cubic Co₂MnSi(211) grown on cubic C(110)
functional: ML-r²SCAN+rVV10
remark: this method failed a lab check
work of separation: 4.65 J/m²

Mg₂C₃ (magnesium sesquicarbide) in C2/m, interstitial Mg diffusion, ion charge: 2, path: the easiest
functional: ML-r²SCAN on a learned potential's paths
migration energy ΔEm: 0.42 eV

BPO₄ (boron phosphate) in P2/m, (001) face, from the bulk band edges
functional: ML-HSE06
E_vac − E_VBM: 10.65 eV

ordered Rb₂Ba₀.₅Sr₀.₅Mg₂Te₄ in C2/c
functional: ML-r²SCAN+rVV10
effective mass of a hole (m*h): 1.51 m0

Al1 Ga1 Lu1 N4 Y1 in P6₃/mmc
functional: ML-r2SCAN
estimated band gap Eg: 1.53 eV

Al1 Fe1 Ge1 in Cmcm
functional: ML-r2SCAN
electron-phonon resistivity at 300 K: 36.2 μΩ cm

Na2Co2MnO6 in P3
functional: ML-r²SCAN+U+rVV10
effective mass of a hole (m*h): 8.0 m0

Bi₂Ti₄O₁₁ (bismuth tetratitanate) in C2/m, (10-1) face
functional: ML-r2SCAN
γ_surf: 0.76 J/m²

F2 In2 O4 Sn1 in Pnma
functional: ML-r2SCAN
average LTC at 300 K excluding isotope scattering, from r2SCAN Boltzmann transport calculations: 5.1 W m⁻¹ K⁻¹

Ca1 Fe1 Mn1 O12 P3 in R3c
functional: ML-r²SCAN+U and HSE06
total (electronic + ionic) dielectric constant: 10.9

Fe(110)/Y₂Si₂O₇(111)
functional: ML-r²SCAN+rVV10 with HSE06 band edges
n-SBH: 2.19 eV

Ba2LaAg5O6 in C2/m, La vacancy, in the growth that favours it most
functional: ML-r²SCAN with HSE06 band edges
remark: further charges may be stable
formation energy with the Fermi level at midgap: 2.32 eV

Bi₃Ba deposited on amorphous Al₂O₃
functional: ML-r2SCAN
remark: a learned potential made the glass; this method failed a lab check
eWF: 3.51 eV

Fe1 H7 Na3 in P4₂/mnm
functional: ML-HSE06
high-frequency relative permittivity: 3.03

N4 W1 Y2 in I4/mmm
functional: ML-r2SCAN
estimated band gap Eg: 0.00 eV

ordered In₀.₂₅Ga₁.₇₅O₃ in P-1, Mg(Ga), in the growth that favours it most
functional: ML-r²SCAN with HSE06 band edges
remark: further charges may be stable
formation energy with the Fermi level at midgap: 1.18 eV

C₁₀H₈N₂O₂S in P-1
functional: ML-r2SCAN
remark: without LO-TO splitting
top zone-centre optical mode: 3183 cm^-1

ZrN(100)/1L-GeSe junction
functional: ML-r²SCAN+rVV10 with HSE06 band edges
remark: this method failed a lab check
n-SBH: 0.27 eV

Sc3Ni5Pd10PtPb3 in Imma, (010) surface
functional: ML-RPBE
C adsorption energy (RPBE): 3.62 eV

Al16 Zn13 in I-43m
functional: ML-r2SCAN
ΔEf: 0.07 eV/atom

Re3Tc on amorphous Al2O3
functional: ML-r2SCAN
remark: a learned potential made the glass
unrelaxed Wad: 2.23 J/m²

Sc6 Y1 Zr2 (11-22) in P-6m2
functional: ML-r2SCAN
γ_surf: 1.35 J/m²

Ge1 H1 Lu1 Ni1 (01-12) in P-3m1
functional: ML-RPBE
S adsorption energy (RPBE): -1.81 eV

B16 Ru7 Zr6 (211) in Fm-3m
functional: ML-r2SCAN
γ_surf: 2.66 J/m²

Fe₃Ru deposited on amorphous HfO₂
functional: ML-r2SCAN
remark: a learned potential made the glass; this method failed a lab check
eWF: 4.27 eV

Ba1 O6 Te2 in Cmcm
functional: ML-r2SCAN
ΔEf: -1.68 eV/atom

amorphous Si52Al41Ta7 oxide
functional: ML-r²SCAN+rVV10
remark: a learned potential made the glass
tensile modulus: 83 GPa

Mo(110)/1L-phosphorene junction
functional: ML-r²SCAN+rVV10 with HSE06 band edges
remark: this method failed a lab check
n-SBH: 0.61 eV

Si4 Th2 Zr3 in P4₁2₁2
functional: ML-r2SCAN
intraband plasma frequency: 1.89 eV

As1 Se3 Si1 in R-3
functional: ML-r²SCAN+rVV10
CBM effective mass: 0.48 m0

Cr2 O9 Se2 in Fdd2
functional: ML-HSE06
high-frequency relative permittivity: 3.58

O6 Pt2 Ru1 in P2/m
functional: ML-r2SCAN
estimated band gap Eg: 0.00 eV